Estimates for ideal, clean interfaces

With ML-r2SCAN+rVV10, we obtain for I41/amd WB(112) on P6/mmm LaGa2(10-12) a work of separation of 2.66 J/m².
With ML-r2SCAN+rVV10, we obtain for the In(101)/AlGa3N4(010) [wurtzite (11-20)] interface (remark: this method failed a lab check: work of separation) a work of separation of 1.15 J/m².
Calculations on the Sn(110)/Bi2Se3O10(110) interface with ML-r2SCAN+rVV10 (remark: this method failed a lab check: work of separation) yield a work of separation of 0.49 J/m².
Calculations on the YGe(010)/CdCl2(0001) interface with ML-r2SCAN+rVV10 (remark: this method failed a lab check: work of separation) yield a work of separation of 0.63 J/m².
With ML-r2SCAN+rVV10, we obtain for the Cu(100)/FeB(210) interface a work of separation of 2.95 J/m².
Calculations on a TiN(001)/YF3(001) stack with ML-r2SCAN+rVV10 (remark: this method failed a lab check: a work of adhesion's change between two substrates) yield a work of separation of 1.02 J/m².
Calculations on the NiSb2(010)/Ni3S2(10-11) interface with ML-r2SCAN+rVV10 yield a work of separation of 1.22 J/m².
Calculations on the hexagonal GaN(11-20)/Na2PtO2(001) interface with ML-r2SCAN+rVV10 yield a work of separation of 0.88 J/m².
Calculations on P42/n Zr3Si(100) on Pn-3m Ag2O(100) with ML-r2SCAN+rVV10 (remark: this method failed a lab check: work of separation) yield a work of separation of 4.96 J/m².
With ML-r2SCAN+rVV10, we obtain for the PdTe(10-10)/CaMg2N2(10-11) interface (remark: this method failed a lab check: work of separation) a work of separation of 0.72 J/m².
Calculations on the CuAlSe2(101)/YOF(01-12) interface with ML-r2SCAN+rVV10 yield a work of separation of 0.85 J/m².
Calculations on the Cu3Au(111)/MgB2(10-10) interface with ML-r2SCAN+rVV10 yield a work of separation of 2.9 J/m².